Surrogate-model predictions

| Compound | Space group | System | Method | Remark | Result |
|---|---|---|---|---|---|
| monoclinic HfO2 | - | Be replacing a Hf atom paired with Na substituting for Hf | ML-HSE06 | shallow levels aren't counted | -2/-3 thermodynamic level below the CBM 3.89 eV |
| diamond | - | Be on C's site next to interstitial F | ML-predicted HSE06 | shallow levels aren't counted | -2/-3 level below the conduction band minimum 0.83 eV |
| monoclinic ZrO2 | P21/c | Ni_i defect immediately neighbouring one Sr atom in place of a host Zr atom | ML-HSE06 | shallow levels aren't counted | CBM-referenced depth of ε(-1/-2) 1.63 eV |
| wurtzite AlN | P63mc | Co_i defect as a nearest neighbour of a single Cl interstitial | surrogate HSE06 | shallow levels aren't counted | transition level below conduction band (0/-1) 0.55 eV |
| α-quartz SiO2 | - | 1NN complex of interstitial Fe with the O monovacancy | ML-estimated HSE06 | shallow levels aren't counted | charge transition level (0/-1) below the conduction band minimum 0.66 eV |